Approximate values: calculated results with some random noise added.

For Ta_Hf-Sr_Hf in HfO2 (Pca2_1) (remark: the host may rearrange around Sr_Hf–Ta_Hf(+1)), we find the approximate HSE metastable charge-state transition level (0/+) referenced to the VBM to be 1.21 eV.
Within approximate r²SCAN, the metastable charge-state transition level (2-/-) referenced to the VBM for v_O-v_Ge in α-quartz GeO2 (remark: v_Ge–v_O can rearrange into a lower defect) comes to 2.8 eV.
When H_i-S_O in β-Ga2O3 (C2/m) (remark: S_O–H_i(+5) may not be converged; the host may rearrange around S_O–H_i(+5)) is treated with approximate r²SCAN, the metastable charge-state transition level (4+/5+) referenced to the VBM is 0.68 eV.
In the case of Si_Hf-B_Si in HfSiO4 (I4_1/amd), the metastable charge-state transition level (0/+) referenced to the VBM from approximate r²SCAN is about -0.3 eV.
For reference, the approximate HSE metastable charge-state transition level (2+/3+) referenced to the VBM for N_O-C_O in α-quartz SiO2 (remark: C_O–N_O(+3) may not be converged; the host may rearrange around C_O–N_O(+3)) is about 1.7 eV.
Within the approximate HSE approximation, the metastable charge-state transition level (2-/-) referenced to the VBM for Si_Hf-Si_Hf in monoclinic HfO2 takes the value about 4.68 eV.
For reference, the approximate HSE metastable charge-state transition level (0/+) referenced to the VBM for C_O-Al_Hf in ordered Hf0.5Zr0.5O2 (Pc, an ordered alloy) is about 2.89 eV.
